P9H7IrPt3 (space group C2/c) by ML-r2SCAN+rVV10 shifted to the HSE06 gap => estimated onset above band gap 0.243 eV